Estimated by a model fitted to DFT

P4/nmm AgLaOS(001) on P63/mmc CuAlO2(10-10); ML-estimated r2SCAN+rVV10; interface separation energy 0.7 J m-2
P63/mmc Mg(0001) on Pmn21 WTe2(001); ML-estimated r2SCAN+rVV10; interface separation energy 0.5 J m-2
P2_1/c MoO2(010)/P-3m1 Ta2C(0001) junction; ML-estimated r2SCAN+rVV10; interface separation energy 4.1 J m-2
Cmmm Ta5B6(010)/Pm-3m TbZn(100) junction; ML-estimated r2SCAN+rVV10; interface separation energy 4 J m-2
R-3m MoB2(10-11)/Immm Nb3B4(001) junction; ML-estimated r2SCAN+rVV10; interface separation energy 4.7 J m-2
P3121 IrGe4(10-10) on I4/mmm TiH2(101); ML-estimated r2SCAN+rVV10; interface separation energy 1.7 J m-2
Pd(111)/SiO2(0001) (quartz structure) stack; ML-estimated r2SCAN+rVV10 (remark: this method failed a lab check: a work of adhesion's change between two substrates); work of interfacial separation per unit area 0.4 J m-2
Cmcm CrB(111)/P6/mmm YB2(10-11) junction; ML-estimated r2SCAN+rVV10; interface separation energy 3.2 J m-2
Pm-3m VIr3(100)/Pm-3m HoMg(100) junction; ML-estimated r2SCAN+rVV10; interface separation energy 4.7 J m-2
Imm2 Cu2SnTe3(010) on P42/mnm IrO2(100); ML-estimated r2SCAN+rVV10; interface separation energy 1.3 J m-2
Cmcm ScGe2(010) on P6/mmm SrPd5(10-10); ML-estimated r2SCAN+rVV10; interface separation energy 3.5 J m-2
Fm-3m Cu(111)/Fm-3m HoS(100) junction; ML-estimated r2SCAN+rVV10; interface separation energy 1.7 J m-2
AgMg(110)/BaO-terminated BaTiO3(001) (cubic perovskite type) stack; ML-estimated r2SCAN+rVV10 (remark: this method failed a lab check: a work of adhesion's change between two substrates); work of interfacial separation per unit area 0.6 J m-2
I4/mcm Ni2B(101)/I-42d CuGaS2(110) junction; ML-estimated r2SCAN+rVV10 (remark: this method failed a lab check: work of separation); interface separation energy 1.9 J m-2
P6_3/mcm Y5Ge3(0001)/F-43m GaSb(111)B junction; ML-estimated r2SCAN+rVV10 (remark: this method failed a lab check: work of separation); interface separation energy 2.1 J m-2
Pm-3m Ti3AlC(111) on P-3m1 Co2AlSi2(0001); ML-estimated r2SCAN+rVV10; interface separation energy 3.9 J m-2